To the reader: each result here is what a machine-learned model estimates the named functional would give, not a calculation or measurement. Some random noise has been added.

As for Sr on Zn's site next to interstitial Fe in zinc-blende ZnSe (F-43m), the binding energy of the complex for neutral defects (positive = bound) with ML-DFT-HSE06 comes out at about 0.9 eV.
For the oxygen-carbon pair (O_Si–C_i) in zinc-blende Si0.5Ge0.5 (an ordered alloy), we find the ML-DFT-HSE06 binding energy (positive if they attract) (between neutral defects) to be 2.7 eV.
The ML-DFT-HSE06 number for the binding energy E_b (neutral defects, energy released on pairing) of C_O-Nb_i in α-quartz GeO2 is 5.3 eV.
If ML-DFT-HSE06 is used for interstitial Au next to interstitial Cu in zinc-blende SiGe (F-43m, an ordered alloy), the resulting association energy (neutral pair from neutral constituents, energy cost of separating the pair) is 1.3 eV.
Note that the ML-DFT-r2SCAN interfacial work of separation (both surfaces relaxed, impurity retained by the one that binds it more strongly) for an overlayer of osmium(0001) on PtCoO2(01-12) with 7.2 S atoms per square nanometre at the buried interface (remark: not checked against measurements) is 0.31 J/m^2.
In ML-DFT-HSE06, the binding energy (neutral pair from neutral constituents, positive = bound) associated with a Pd dopant on a Si site complexed with an Ag dopant on a Si site (Pd_Si–Ag_Si) in zincblende SiGe (ordered alloy) is about 0.0 eV.
